ML-r2SCAN gives HfMgTi2Fe2Ir2 (space group I4/mmm) a cohesive energy of the solid of 5.69 eV atom⁻¹. ML-r2SCAN predicts that SrIr3GaAl2 (space group P4/nmm) has an absolute value of the spin polarization at EF of 3.7 %.